# A fitted model's guesses for materials that may not exist

HfGe3O8 (Cmmm, orthorhombic) / ML-DFT-r2SCAN / modulus of rigidity: 132 GPa
Li4Sr2MgGe2N6 (C2/m) / ML-DFT-r2SCAN / modulus of rigidity: 67 GPa
YPd5As (P4/mmm, tetragonal) / ML-DFT-r2SCAN / modulus of rigidity: 48 GPa
MgIn4Te3 (P2/c, monoclinic) / ML-DFT-r2SCAN / modulus of rigidity: 12 GPa